{"formula": "triclinic La2Mg3Sn9Rh4", "sg": "P-1, no. 2", "xc": "ML-r2SCAN", "compression modulus [GPa]": 83}
{"formula": "AlGaN2(10-10)–RhO2 interface", "xc": "ML-r2SCAN with HSE06 band edges", "remark": "this method failed a lab check", "electron injection barrier [eV]": 2.56}
{"formula": "monoclinic CdV4O11", "sg": "C2/m, no. 12", "xc": "ML-r2SCAN", "hole effective mass mp* [m_e]": 3.4}
{"formula": "cubic Cs2RbFeF6", "sg": "Fm-3m, no. 225", "xc": "ML-r2SCAN+U", "hole effective mass mp* [m_e]": 13.3}